# Approximate values from a learned model

When AlAs0.125P0.875/GaAs0.8125Sb0.1875 on GaAs(001) is calculated with ML-HSE06 + SOC (remark: this method failed a lab check), the VBO (AlAs0.125P0.875 − GaAs0.8125Sb0.1875) is -1.18 eV.
We ran ML-HSE06 + SOC on the interface of GaSb with Ga0.375In0.625P on a (001) GaSb substrate (remark: this method failed a lab check) and found that its VBO (GaSb − In0.625Ga0.375P) is 0.64 eV.
We ran ML-HSE06 + SOC on the interface of In0.5625Al0.0625Ga0.375As with In0.6875Ga0.3125As0.5625P0.4375 on a (001) InP substrate (remark: this method failed a lab check) and found that its VBO (In0.5625Al0.0625Ga0.375As − In0.6875Ga0.3125As0.5625P0.4375) is 0.13 eV.
When the interface of Zn0.5625Cd0.4375Se0.375Te0.625 with InAs on a (001) In0.625Al0.375As substrate is calculated with ML-HSE06 + SOC (remark: this method failed a lab check), the VBO (Zn0.5625Cd0.4375Se0.375Te0.625 − InAs) is -0.21 eV.
We ran ML-HSE06 + SOC on the interface of Cd0.1875Mg0.8125S0.5Te0.5 with GaSb0.875P0.125 on a (001) InAs substrate (remark: this method failed a lab check) and found that its VBO (Cd0.1875Mg0.8125S0.5Te0.5 − GaP0.125Sb0.875) is -1.54 eV.
We ran ML-HSE06 + SOC on the interface of GaSb with In0.25Al0.75As0.6875Sb0.3125 on a (110) InP substrate (remark: this method failed a lab check) and found that its VBO (GaSb − In0.25Al0.75As0.6875Sb0.3125) is 0.92 eV.
When the interface of MgTe0.0625Se0.9375 with Zn0.3125Cd0.6875S0.75Te0.25 on a (001) InP substrate is calculated with ML-HSE06 + SOC (remark: this method failed a lab check), the VBO (MgSe0.9375Te0.0625 − Zn0.3125Cd0.6875S0.75Te0.25) is -0.68 eV.
We ran ML-HSE06 + SOC on the interface of Ga0.75In0.25Sb with In0.625Ga0.375As0.75Sb0.25 on a (001) InP substrate (remark: this method failed a lab check) and found that its VBO (In0.25Ga0.75Sb − In0.625Ga0.375As0.75Sb0.25) is 0.58 eV.
When the interface of Cd0.3125Zn0.6875Se with GaSb0.875As0.125 on a (110) In0.5625Ga0.4375As substrate is calculated with ML-HSE06 + SOC (remark: this method failed a lab check), the VBO (Zn0.6875Cd0.3125Se − GaAs0.125Sb0.875) is -1.65 eV.
When the interface of Ge0.15625Si0.84375 with ZnTe0.3125Se0.6875 on a (110) GaAs substrate is calculated with ML-HSE06 + SOC (remark: this method failed a lab check), the VBO (Si0.84375Ge0.15625 − ZnSe0.6875Te0.3125) is 0.46 eV.
We ran ML-HSE06 + SOC on AlAs0.125Sb0.875/GaAs0.3125Sb0.6875 on AlAs0.25Sb0.75(001) (remark: this method failed a lab check) and found that its VBO (AlAs0.125Sb0.875 − GaAs0.3125Sb0.6875) is -0.39 eV.
We ran ML-HSE06 + SOC on the interface of In0.125Al0.4375Ga0.4375As with In0.5Al0.25Ga0.25P on a (001) In0.25Ga0.75As substrate (remark: this method failed a lab check) and found that its VBO (In0.125Al0.4375Ga0.4375As − In0.5Al0.25Ga0.25P) is 0.33 eV.
When the interface of Al0.125In0.875As with Al0.8125In0.1875Sb on a (001) GaSb substrate is calculated with ML-HSE06 + SOC (remark: this method failed a lab check), the VBO (In0.875Al0.125As − In0.1875Al0.8125Sb) is -0.38 eV.
We ran ML-HSE06 + SOC on Zn0.375Cd0.375Mg0.25Se/In0.5Al0.5As on InP(001) (remark: this method failed a lab check) and found that its VBO (Zn0.375Cd0.375Mg0.25Se − In0.5Al0.5As) is -0.82 eV.
When the interface of Mg0.875Hg0.125S with Ge0.03125Si0.96875 on a (110) Ge substrate is calculated with ML-HSE06 + SOC (remark: this method failed a lab check), the VBO (Hg0.125Mg0.875S − Si0.96875Ge0.03125) is -2.00 eV.
We ran ML-HSE06 + SOC on the interface of GaAs with In0.3125Al0.6875As0.8125P0.1875 on a (110) Al0.125Ga0.875Sb substrate (remark: this method failed a lab check) and found that its VBO (GaAs − In0.3125Al0.6875As0.8125P0.1875) is 0.43 eV.
We ran ML-HSE06 + SOC on the interface of In0.5Ga0.5P0.4375Sb0.5625 with Al0.375In0.625As on a (001) GaSb substrate (remark: this method failed a lab check) and found that its VBO (In0.5Ga0.5P0.4375Sb0.5625 − In0.625Al0.375As) is 0.37 eV.
We ran ML-HSE06 + SOC on the interface of Al0.625In0.375As with Al0.625In0.375P on a (110) GaAs substrate (remark: this method failed a lab check) and found that its VBO (In0.375Al0.625As − In0.375Al0.625P) is 0.67 eV.
We ran ML-HSE06 + SOC on the interface of In0.1875Ga0.8125As0.6875Sb0.3125 with InAs on a (110) InAs substrate (remark: this method failed a lab check) and found that its VBO (In0.1875Ga0.8125As0.6875Sb0.3125 − InAs) is 0.39 eV.
When the interface of In0.5Al0.5As0.0625P0.9375 with In0.8125Al0.1875As0.6875Sb0.3125 on a (001) GaSb substrate is calculated with ML-HSE06 + SOC (remark: this method failed a lab check), the VBO (In0.5Al0.5As0.0625P0.9375 − In0.8125Al0.1875As0.6875Sb0.3125) is -0.51 eV.
When Mg0.125Zn0.875O/In0.125Al0.875N on ZnO(10−10) is calculated with ML-HSE06 + SOC (remark: this method failed a lab check), the VBO (Mg0.125Zn0.875O − In0.125Al0.875N) is 0.33 eV.
When the interface of In0.75Al0.0625Ga0.1875As with In0.5Al0.5As0.875Sb0.125 on a (001) GaSb substrate is calculated with ML-HSE06 + SOC (remark: this method failed a lab check), the VBO (In0.75Al0.0625Ga0.1875As − In0.5Al0.5As0.875Sb0.125) is 0.05 eV.
When the interface of AlP with Ga0.875Al0.125P on a (110) GaP substrate is calculated with ML-HSE06 + SOC (remark: this method failed a lab check), the VBO (AlP − Al0.125Ga0.875P) is -0.51 eV.
When the interface of Zn0.6875Mg0.3125O with Ga0.875Al0.125N on a (0001) AlN substrate is calculated with ML-HSE06 + SOC (remark: this method failed a lab check), the VBO (Mg0.3125Zn0.6875O − Al0.125Ga0.875N) is -0.11 eV.
We ran ML-HSE06 + SOC on MgS0.1875Te0.8125/Hg0.375Cd0.625Se0.5625Te0.4375 on CdTe(001) (remark: this method failed a lab check) and found that its VBO (MgS0.1875Te0.8125 − Hg0.375Cd0.625Se0.5625Te0.4375) is -0.53 eV.
When the interface of Ga0.125In0.875As with AlP0.5As0.5 on a (001) InP substrate is calculated with ML-HSE06 + SOC (remark: this method failed a lab check), the VBO (In0.875Ga0.125As − AlAs0.5P0.5) is 0.60 eV.
We ran ML-HSE06 + SOC on the interface of ZnTe0.6875Se0.3125 with Ga0.6875In0.3125As on a (001) InP substrate (remark: this method failed a lab check) and found that its VBO (ZnSe0.3125Te0.6875 − In0.3125Ga0.6875As) is -0.23 eV.
We ran ML-HSE06 + SOC on the interface of Ga0.5In0.5As with Al0.25Ga0.75As0.125Sb0.875 on a (001) InP substrate (remark: this method failed a lab check) and found that its VBO (In0.5Ga0.5As − Al0.25Ga0.75As0.125Sb0.875) is -0.64 eV.
We ran ML-HSE06 + SOC on Si0.125Ge0.875/AlAs on InP(001) (remark: this method failed a lab check) and found that its VBO (Si0.125Ge0.875 − AlAs) is 1.08 eV.
When the interface of InP with Al0.5625In0.4375As on a (110) GaSb substrate is calculated with ML-HSE06 + SOC (remark: this method failed a lab check), the VBO (InP − In0.4375Al0.5625As) is -0.15 eV.
When In0.125Al0.8125Ga0.0625As0.0625P0.9375/In0.0625Al0.625Ga0.3125As on GaAs0.0625P0.9375(110) is calculated with ML-HSE06 + SOC (remark: this method failed a lab check), the VBO (In0.125Al0.8125Ga0.0625As0.0625P0.9375 − In0.0625Al0.625Ga0.3125As) is -0.78 eV.
When the interface of Al0.9375In0.0625Sb with In0.5Al0.5As0.5Sb0.5 on a (001) GaSb substrate is calculated with ML-HSE06 + SOC (remark: this method failed a lab check), the VBO (In0.0625Al0.9375Sb − In0.5Al0.5As0.5Sb0.5) is 0.15 eV.